ZrNCl (space group Pna21) by ML-r2SCAN and r2SCAN+rVV10 => electronic permittivity 5.35
Pm-3m NdCd(100) on Pm-3m KZnF3(100) by ML-r2SCAN+rVV10 with HSE06 band edges (remark: this method failed a lab check; 4f levels left out) => electron barrier 0.69 eV
junction between KₓAg₁₋ₓSbO₃ (x = 0.5) and LaAlₓY₁₋ₓO₃ (x = 0.5) (substrate: SrTiO₃(001)) by an ML model of a dielectric-dependent hybrid + spin-orbit coupling (remark: this method failed a lab check) => hole barrier from the first layer into the second 0.54 eV
hexagonal Ba₂Cd₂As₂O (space group P6₃/mmc) by ML-r2SCAN => hole mass 0.42 m_e
orthorhombic Pr₃Co₃Ga (010) surface (space group Cmcm) by ML-RPBE => adsorption energy of O by RPBE -1.91 eV
glassy Al₁₅In₈Te₇₇ (at.%) by ML-r2SCAN with HSE06's shift (remark: a learned potential made the glass; this method failed a lab check) => predicted Tauc gap 0.78 eV
Ni (001)/Ti-terminated Ti₂GaC (0001) interface by ML-r2SCAN+rVV10 (remark: this method failed a lab check) => work of separation 5.56 J/m²
monoclinic RbKHf₄Sb₄ON (space group P2/m), neutral missing O atom (VO), O-rich regime by ML-r2SCAN => formation energy 6.15 eV
orthorhombic TeRuRhPd (space group Pmmm) by ML-r2SCAN => plasma frequency 4.79 eV
Ge7H10C7 (space group P4212) by ML-r2SCAN+rVV10 => predicted band gap 3.04 eV
amorphous Si2Nb2O9 on GaN by ML-r2SCAN with hybrid band edges (remark: a learned potential made the glass; this method failed a lab check) => electron barrier 1.34 eV
I-42d AgInS2(101) on P42/mnm TiO2(100) by ML-r2SCAN+rVV10 with HSE06 band edges => valence offset (film less substrate) 2.20 eV
tetragonal LaOF (100) surface (space group P4/nmm), from the bulk band edges by ML-HSE06 => ionization energy 5.88 eV
orthorhombic LaBiO₃ (space group Pnma), Bi-site Mg (MgBi) by ML-r2SCAN with HSE06 band edges (remark: further charges may be stable) => transition level above valence band (0/-1) 0.58 eV
tetragonal SrAg₂SiSe₄ (space group I4̄2m) by ML-r2SCAN => shear modulus 15.5 GPa
CsNa2P (space group Fm-3m), O on P's site by ML-r2SCAN+rVV10 with HSE06 band edges (remark: further charges may be stable) => transition level above valence band (+1/0) 1.18 eV
amorphous Si70Ge7S17Te6 by ML-r2SCAN+rVV10 (remark: a learned potential made the glass) => formation energy 0.00 eV/atom
orthorhombic HfGeRuO₅ (space group Aem2) by ML-r2SCAN => bulk modulus 192 GPa
crystalline Zn gate electrode on HfSiO₄ by ML-r2SCAN (remark: a learned potential made the glass) => unrelaxed work of separation 0.33 J/m²
1L SnO supported on Ca₂N by ML-r2SCAN+rVV10 with HSE06 band edges (remark: this method failed a lab check) => electron barrier 1.60 eV
Ga12FeNi3Ir4 (space group Immm), Ga and Ir on each other's sites, charge: 0 by ML-r2SCAN => energy to exchange two nearby atoms 1.23 eV
orthorhombic RbCu₂VS₄ (space group Ama2), Rb-site Ba (Ba_Rb), optimal growth conditions for forming the defect by ML-r2SCAN with HSE06 band edges (remark: further charges may be stable) => formation energy with Fermi level in mid gap 0.17 eV
triclinic ordered Rb₀.₂Na₀.₆Li₀.₂Cl (space group P1) by ML-r2SCANh => formation energy -2.10 eV/atom
P (010) grown on Co₂FeGa (100) by ML-r2SCAN+rVV10 (remark: this method failed a lab check) => work of separation 3.11 J/m²